R-3m RbTmO2(10-14) with a Fm-3m PrN(100) overlayer by ML-r2SCAN+rVV10 with HSE06 band edges (remark: 4f levels left out) → valence offset (film less substrate) 2.7 eV
P42/mnm MgF2(110) with an Ima2 Ba2In2O5(100) overlayer by ML-r2SCAN+rVV10 with HSE06 band edges → valence offset (film less substrate) 5.3 eV
Cmcm Ta3N5(001) on F-43m InP(110), fit 2 by ML-r2SCAN+rVV10 with HSE06 band edges → valence offset (film less substrate) -0.7 eV
Fm-3m CaSe(100) on P4/nmm BiOBr(001) by ML-r2SCAN+rVV10 with HSE06 band edges → valence offset (film less substrate) 2.7 eV
Cmcm CaPtO3(001) with a P63mc ZnO(0001)A overlayer, lattice match 2 by ML-r2SCAN+rVV10 with HSE06 band edges → valence offset (film less substrate) -0.2 eV
Fd-3m C(100) with a Pnma CaMnO3(010) overlayer by ML-r2SCAN+rVV10 with HSE06 band edges → valence offset (film less substrate) -0.8 eV
Pn-3m Cu2O(110) on Cmc21 BaMgF4(010) by ML-r2SCAN+rVV10 with HSE06 band edges → valence offset (film less substrate) 5.7 eV
F-43m GaAs(110) with a Fm-3m SrCl2(111) overlayer, lattice match 3 by ML-r2SCAN+rVV10 with HSE06 band edges → valence offset (film less substrate) -3.4 eV